| compound | theory | remark | effective work function [eV] |
|---|---|---|---|
| interface between Au$_3$Be and Al$_2$O$_3$, with 2 O/nm² at the interface | ML-r2SCAN | a learned potential made the glass; this method failed a lab check | 4.92 |
| interface between crystalline Cr$_3$Ni and HfO$_2$ | ML-r2SCAN | a learned potential made the glass; this method failed a lab check | 4.14 |
| interface between crystalline AgMo and ZrO$_2$, with 7 O/nm² at the interface | ML-r2SCAN | a learned potential made the glass; this method failed a lab check | 4.68 |
| interface between crystalline TiVN$_2$ and HfO$_2$ | ML-r2SCAN | a learned potential made the glass; this method failed a lab check | 3.88 |
| interface between InTa and SiO$_2$ | ML-r2SCAN | a learned potential made the glass; this method failed a lab check | 4.16 |
| interface between SiCr and SiO$_2$ | ML-r2SCAN | a learned potential made the glass; this method failed a lab check | 4.32 |
| interface between crystalline TiZrC$_2$ and HfO$_2$, with 2 O/nm² at the interface | ML-r2SCAN | a learned potential made the glass; this method failed a lab check | 3.49 |
| interface between Sb$_3$Hf and Al$_2$O$_3$ | ML-r2SCAN | a learned potential made the glass; this method failed a lab check | 4.48 |
| Au3Lu on amorphous Al2O3 | ML-r2SCAN | a learned potential made the glass; this method failed a lab check | 4.18 |
| V3Pt on amorphous ZrO2 | ML-r2SCAN | a learned potential made the glass; this method failed a lab check | 4.11 |
| interface between largely disordered TaY and HfO$_2$, with 7 O/nm² at the interface | ML-r2SCAN | a learned potential made the glass; this method failed a lab check | 3.34 |
| interface between SbTa and SiO$_2$ | ML-r2SCAN | a learned potential made the glass; this method failed a lab check | 4.55 |
| interface between Ca$_3$Y and ZrO$_2$ | ML-r2SCAN | a learned potential made the glass; this method failed a lab check | 3.54 |
| interface between crystalline HfTiN$_2$ and ZrO$_2$ | ML-r2SCAN | a learned potential made the glass; this method failed a lab check | 3.54 |
| interface between Sb and HfSiO$_4$, with 7 O/nm² at the interface | ML-r2SCAN | a learned potential made the glass; this method failed a lab check | 5.08 |
| W3Co on amorphous SiO2 | ML-r2SCAN | a learned potential made the glass; this method failed a lab check | 4.22 |